Approximate values: calculated results with some random noise added.

In the case of C(O)-N(O) in bixbyite indium oxide, the metastable transition level below conduction band (+4/+3) from approximate DFT-HSE06 is about 0.79 eV.
We report the approximate DFT-HSE06 binding energy (positive if they attract) (between neutral defects) for N on P's site next to P on In's site in zinc-blende InP (F-43m) as about 0.70 eV.
Approximate DFT-HSE06 | F(i)-F(i) in 4H-silicon carbide | metastable transition level above valence band (0/-1) | about 2.08 eV
The approximate DFT-HSE06 data give the top of the highest hop in which the guest moves for Cu migration by the vacancy mechanism in CdTe (F-43m, zinc-blende, on Cd's site, paired with a vacancy of Cd, charge -3) (remark: The guest and the vacancy have formal charges of one sign, so they may repel, and be kept together only by the definition) as 1.13 eV.
The approximate HSE06+SOC functional places the hole barrier from the first layer into the second for the junction between AlxGa1−xN (x = 0.125) and In0.3125Al0.5625Ga0.125N grown on ZnO(0001) (remark: this method failed a lab check: barrier for holes) at -0.2 eV.
Going by approximate r²SCAN+rVV10, the work of separation for cubic PbTe(100) deposited on rhombohedral CdCl2(0001) should be about 0.9 J/m².
The approximate DFT-r2SCAN number for the segregation energy (from the interior of Si0.5Ge0.5) of an interfacial Pb_Ge or Pb_Si defect in the Si0.5Ge0.5/Si(111) heterostructure (1.95 × 10¹⁴ atoms per square centimeter) (remark: the alloy is an ordered stand-in) is -0.06 eV.
The approximate DFT-r2SCAN result for the segregation energy (from the interior of Si) of interstitial H at the Si/Si0.75Ge0.25(001) interface (0.83 × 10¹⁴ atoms per square centimeter) (remark: the alloy is an ordered stand-in) is about 0.1 eV.
